Surrogate-model predictions

compound; symmetry; system; theory; result
zinc-blende GaP; F-43m; nearest-neighbor pair of silicon replacing a gallium atom and selenium substituting for phosphorus; surrogate HSE06; binding energy (positive if they attract) (Se_P(+1) + Si_Ga(+1) → Se_P–Si_Ga(+2)) -0.62 eV
wurtzite GaN; -; Te_N-Li_i pair; ML-HSE06; binding energy (Fermi level at the conduction band's bottom) -0.18 eV